Surrogate-model predictions

When the cubic PdCu3(111)/monoclinic Te2O5(001) interface is calculated with ML-predicted r2SCAN+rVV10 (remark: this method failed a lab check: work of separation), the ideal work of separation is 1.22 J/m2.

When Cmcm ScSi(001) on C2/c Y2SiO5(11-1) is calculated with ML-predicted r2SCAN+rVV10 (remark: this method failed a lab check: work of separation), the ideal work of separation is 1.41 J/m2.

When F-43m AlSb(100) on P63/mmc MoTe2(0001) is calculated with ML-predicted r2SCAN+rVV10, the ideal work of separation is 0.31 J/m2.

When Fm-3m Pt(100) on P6/mmm YCu5(0001) is calculated with ML-predicted r2SCAN+rVV10, the ideal work of separation is 5.1 J/m2.

When P63/mmc Re(10-10) on P4/nmm InBi(001) is calculated with ML-predicted r2SCAN+rVV10, the ideal work of separation is 2.35 J/m2.

We ran ML-predicted r2SCAN+rVV10 on the tetragonal NbTe4(100)/WC-type ZrTe(11-20) interface and found that its ideal work of separation is 1.12 J/m2.

We ran ML-predicted r2SCAN+rVV10 on the NiAs-type RhTe(10-10)/orthorhombic GeS(100) interface (remark: this method failed a lab check: work of separation) and found that its ideal work of separation is 0.33 J/m2.

When the monoclinic Cu2SnS3(010)/tetragonal CuGaS2(110) interface is calculated with ML-predicted r2SCAN+rVV10, the ideal work of separation is 1.2 J/m2.

We ran ML-predicted r2SCAN+rVV10 on the rhombohedral CdCN2(01-12)/tetragonal BaO2(001) interface and found that its ideal work of separation is 0.5 J/m2.

We ran ML-predicted r2SCAN+rVV10 on Fm-3m DyH2(111) on P3121 AlAsO4(0001) (remark: this method failed a lab check: work of separation) and found that its ideal work of separation is 2.16 J/m2.

We ran ML-predicted r2SCAN+rVV10 on the α-Pt2Si(101)/C15 NdMg2(110) interface and found that its ideal work of separation is 3.01 J/m2.

We ran ML-predicted r2SCAN+rVV10 on the cubic IrP3(100)/rock-salt NdN(100) interface and found that its ideal work of separation is 1.69 J/m2.

When Imma BaAg2(011) on R-3m CaGa2As2(11-20) is calculated with ML-predicted r2SCAN+rVV10 (remark: this method failed a lab check: work of separation), the ideal work of separation is 1.22 J/m2.

When Fd-3m LiGa(110) on Fm-3m NiO(100) is calculated with ML-predicted r2SCAN+rVV10 (remark: this method failed a lab check: work of separation), the ideal work of separation is 0.96 J/m2.

When P4/mmm SrNb4O6(001) on Fm-3m Rb2Se(111) is calculated with ML-predicted r2SCAN+rVV10 (remark: this method failed a lab check: work of separation), the ideal work of separation is 0.39 J/m2.

We ran ML-predicted r2SCAN+rVV10 on I4/mmm BaO2(001) on F-43m ZnS(100) and found that its ideal work of separation is 0.71 J/m2.

When the tetragonal TaO2(100)/marcasite-type NiSb2(010) interface is calculated with ML-predicted r2SCAN+rVV10, the ideal work of separation is 0.88 J/m2.

When P4/nmm Ta2Se(001) on P63/mmc Lu(10-11) is calculated with ML-predicted r2SCAN+rVV10, the ideal work of separation is 1.84 J/m2.

When the orthorhombic BaMgF4(010)/cubic NaCl(100) interface is calculated with ML-predicted r2SCAN+rVV10, the ideal work of separation is 0.52 J/m2.

When the 4H-CdBr2(0001)/tetragonal ThOS(001) interface is calculated with ML-predicted r2SCAN+rVV10, the ideal work of separation is 0.24 J/m2.

When the L21 Co2FeAl(111)/hexagonal TiSe(10-10) interface is calculated with ML-predicted r2SCAN+rVV10, the ideal work of separation is 3 J/m2.

When Pnma TcP3(100) on Fddd RuAl2(101) is calculated with ML-predicted r2SCAN+rVV10, the ideal work of separation is 2.75 J/m2.

When Pm-3m NdHg(110) on R-3m GeSb2Te4(0001) is calculated with ML-predicted r2SCAN+rVV10 (remark: this method failed a lab check: work of separation), the ideal work of separation is 1.22 J/m2.

We ran ML-predicted r2SCAN+rVV10 on the hexagonal MgB2(10-11)/L21 Co2FeAl(100) interface and found that its ideal work of separation is 4.23 J/m2.

We ran ML-predicted r2SCAN+rVV10 on the β-Mo2N(100)/rock-salt HoS(100) interface and found that its ideal work of separation is 1.96 J/m2.

When the cubic CoGa(111)/cubic PtSn2(111) interface is calculated with ML-predicted r2SCAN+rVV10, the ideal work of separation is 2.22 J/m2.

When the C15 ScNi2(110)/cubic SrTl(100) interface is calculated with ML-predicted r2SCAN+rVV10, the ideal work of separation is 2.59 J/m2.

We ran ML-predicted r2SCAN+rVV10 on the tetragonal Nb4O5(100)/rhombohedral AgScO2(01-12) interface (remark: this method failed a lab check: work of separation) and found that its ideal work of separation is 1.84 J/m2.

We ran ML-predicted r2SCAN+rVV10 on Pm-3m NdB6(111) on Pm-3m CsCl(110) (remark: this method failed a lab check: work of separation) and found that its ideal work of separation is 0.38 J/m2.

We ran ML-predicted r2SCAN+rVV10 on Cmcm Pd3S(111) on Fm-3m Al(111) and found that its ideal work of separation is 3.73 J/m2.

When the bcc V(100)/cubic NaCl(100) interface is calculated with ML-predicted r2SCAN+rVV10 (remark: this method failed a lab check: work of separation), the ideal work of separation is 0.33 J/m2.

We ran ML-predicted r2SCAN+rVV10 on the cubic Ge(110)/cubic CaSe(100) interface and found that its ideal work of separation is 0.49 J/m2.